## Ba2GeS4 (Ama2), Cl on S's site
ML-r2SCAN+rVV10 with HSE06 band edges results
remark: further charges may be stable
(+/0) thermodynamic transition level above the valence band edge: 2.33 eV

## NbCu3Se2S2 (Cmm2, No. 35), Tb-for-Cu substitution
ML-r2SCAN with HSE06 band edges results
remark: further charges may be stable; 4f levels left out
(+/0) thermodynamic transition level above the valence band edge: 1.67 eV

## CdNa4P2 (#9), V_P defect
ML-r2SCAN with HSE06 band edges results
remark: further charges may be stable
(+/0) thermodynamic transition level above the valence band edge: 1.19 eV

## GeS (Pnma), Al on Ge's site
ML-r2SCAN+rVV10 with HSE06 band edges results
remark: further charges may be stable
(+/0) thermodynamic transition level above the valence band edge: 0.74 eV

## ordered CuGaSe0.5S1.5 (#5), Zn_Cu defect
ML-r2SCAN with HSE06 band edges results
remark: further charges may be stable
(+/0) thermodynamic transition level above the valence band edge: 1.90 eV

## CuNaS3Ti (#62), Mn_Cu defect
ML-r2SCAN with HSE06 band edges results
remark: further charges may be stable
(+/0) thermodynamic transition level above the valence band edge: 0.68 eV

## SrNiO2 (Cmcm), interstitial Ni
ML-r2SCAN with HSE06 band edges results
remark: further charges may be stable
(+/0) thermodynamic transition level above the valence band edge: 1.62 eV

## BeKSb (#129), C_K defect
ML-HSE06 results
remark: further charges may be stable
(+/0) thermodynamic transition level above the valence band edge: 0.42 eV

## Cu2MgSiTe4 (I-42m), Ho on Cu's site
ML-HSE06 results
remark: further charges may be stable; 4f levels left out
(+/0) thermodynamic transition level above the valence band edge: 0.87 eV

## zinc metastannate (ZnSnO3) (#148), Cl_O defect
ML-HSE06 results
remark: further charges may be stable
(+/0) thermodynamic transition level above the valence band edge: 3.36 eV

## ordered Sn0.5Ge0.5O2 (#109), F_O defect
ML-r2SCAN with HSE06 band edges results
remark: further charges may be stable
(+/0) thermodynamic transition level above the valence band edge: 3.03 eV

## strontium molybdate (SrMoO4) (#7), H_i defect
ML-r2SCAN with HSE06 band edges results
remark: further charges may be stable
(+/0) thermodynamic transition level above the valence band edge: 3.94 eV

## Ag3ClF10Ge2 (#2), Se_Cl defect
ML-r2SCAN with HSE06 band edges results
remark: further charges may be stable
(+/0) thermodynamic transition level above the valence band edge: 1.00 eV

## AgCuCdSiSe4 (I-4), Ga on Cd's site
ML-DD-RSH-CAM results
remark: further charges may be stable
(+/0) thermodynamic transition level above the valence band edge: 1.76 eV

## thorium nitride bromide (ThNBr) (#129), Br_i defect
ML-r2SCAN+rVV10 with HSE06 band edges results
remark: further charges may be stable
(+/0) thermodynamic transition level above the valence band edge: 1.22 eV

## spinel magnesium orthosilicate, O_i defect
ML-HSE06 results
remark: further charges may be stable
(+/0) thermodynamic transition level above the valence band edge: 1.10 eV

## Zn2Si2PAs3 (C2), Al on Zn's site
ML-HSE06 results
remark: further charges may be stable
(+/0) thermodynamic transition level above the valence band edge: 1.74 eV

## C9H10NO12Tb (P-1), Ir on O's site
ML-HSE06 results
remark: further charges may be stable; 4f levels left out
(+/0) thermodynamic transition level above the valence band edge: 2.08 eV

## B2S6Sr3 (#15), Nd_Sr defect
ML-HSE06 results
remark: further charges may be stable; 4f levels left out
(+/0) thermodynamic transition level above the valence band edge: 2.62 eV

## Ca2N3Ta (#36), W_Ta defect
ML-HSE06 results
remark: further charges may be stable
(+/0) thermodynamic transition level above the valence band edge: 2.85 eV

## O3P2Zr3 (#8), F_O defect
ML-HSE06 results
remark: further charges may be stable
(+/0) thermodynamic transition level above the valence band edge: 1.62 eV

## cesium potassium antimonide (CsK2Sb) (#225), Ba_Cs defect
ML-HSE06 results
remark: further charges may be stable
(+/0) thermodynamic transition level above the valence band edge: 1.80 eV

## CuO2Y (#166), C_O defect
ML-HSE06 results
remark: further charges may be stable
(+/0) thermodynamic transition level above the valence band edge: 0.97 eV

## Bi2O7Si2 (#12), Sm_Bi defect
ML-r2SCAN with HSE06 band edges results
remark: further charges may be stable; 4f levels left out
(+/0) thermodynamic transition level above the valence band edge: 0.43 eV

## AsGeLiTe (#29), Br_Te defect
ML-DD-RSH-CAM results
remark: further charges may be stable
(+/0) thermodynamic transition level above the valence band edge: 1.04 eV

## chalcopyrite BeGeN2, Ge_N defect
ML-HSE06 results
remark: further charges may be stable
(+/0) thermodynamic transition level above the valence band edge: 1.90 eV

## GeSe (Pnma), Sb on Ge's site
ML-DD-RSH-CAM results
remark: further charges may be stable
(+/0) thermodynamic transition level above the valence band edge: 1.27 eV

## alpha-BaHfO8P2, F_O defect
ML-r2SCAN with HSE06 band edges results
remark: further charges may be stable
(+/0) thermodynamic transition level above the valence band edge: 4.64 eV

## Be3N3Nb (#187), Nb_i defect
ML-r2SCAN with HSE06 band edges results
remark: further charges may be stable
(+/0) thermodynamic transition level above the valence band edge: 1.50 eV

## CsSiSmTe4 (#19), Si_Te defect
ML-r2SCAN+rVV10 with HSE06 band edges results
remark: further charges may be stable; 4f levels left out
(+/0) thermodynamic transition level above the valence band edge: 0.66 eV

## MgHg2S3 (Imm2), Gd on Hg's site
ML-r2SCAN+rVV10 with HSE06 band edges results
remark: further charges may be stable; 4f levels left out
(+/0) thermodynamic transition level above the valence band edge: 1.53 eV